Predictions of a model fitted to DFT for known or invented materials (not first-principles results).

La<sub>2</sub>Ir<sub>3</sub>PdSi<sub>4</sub> (space group P-4m2); ML-r2SCAN; real part of the relative permittivity at 633 nm: -4.3
Bi<sub>4</sub>CuTe<sub>7</sub> (space group P-3m1); ML-r2SCAN+rVV10; real part of the relative permittivity at 633 nm: 15.6
KTi8AgTe8 (space group Amm2); ML-r2SCAN; real part of the relative permittivity at 633 nm: 4.4
MgSc<sub>4</sub>OsAu<sub>2</sub> (space group Pbam); ML-r2SCAN+rVV10; real part of the relative permittivity at 633 nm: 1.1
In<sub>8</sub>Au<sub>3</sub>Ir<sub>4</sub> (space group P-4m2); ML-r2SCAN; real part of the relative permittivity at 633 nm: -1.5
Sr<sub>5</sub>Cu<sub>9</sub>Ni<sub>3</sub>Au<sub>2</sub> (space group P-62m); ML-r2SCAN; real part of the relative permittivity at 633 nm: -4.1
Gd<sub>4</sub>Ir<sub>3</sub>Pd (space group Cmmm); ML-r2SCAN; real part of the relative permittivity at 633 nm: -3.8
Zr6CAs5 (space group C2/m); ML-r2SCAN; real part of the relative permittivity at 633 nm: 5.0
In<sub>2</sub>Sb<sub>3</sub>Bi<sub>2</sub> (space group Pnnm); ML-r2SCAN+rVV10; real part of the relative permittivity at 633 nm: -23.8
Ag<sub>3</sub>Se<sub>2</sub> (space group Cmcm); ML-r2SCAN; real part of the relative permittivity at 633 nm: 4.7
Th<sub>2</sub>ZnGe<sub>2</sub> (space group R32); ML-r2SCAN; real part of the relative permittivity at 633 nm: 7.8
LuNi<sub>2</sub>Ru<sub>2</sub> (space group P4/mbm); ML-r2SCAN; real part of the relative permittivity at 633 nm: -9.1
Zr<sub>2</sub>CuRh (space group R3m); ML-r2SCAN+rVV10; real part of the relative permittivity at 633 nm: -2.5
NbZn4In (space group F-43m); ML-r2SCAN; real part of the relative permittivity at 633 nm: 5.2
Ca<sub>4</sub>Ga<sub>6</sub>AgIr<sub>4</sub>Ru<sub>4</sub>Au (space group C2/m); ML-r2SCAN; real part of the relative permittivity at 633 nm: -2.9
La<sub>2</sub>ScIr<sub>3</sub>Co<sub>4</sub> (space group P-4m2); ML-r2SCAN; real part of the relative permittivity at 633 nm: 1.9